These calculated values have been blurred a little, so none is exact

According to approximate HSE06, N substituting for O adjacent to Zr substituting for La in A-La2O3 has a CBM-referenced depth of ε(+3/0) of 2.7 eV.

At the approximate HSE06 level, the N_O-O_N pair in orthorhombic Si2N2O shows a transition level below conduction band (+1/0) of 5.46 eV.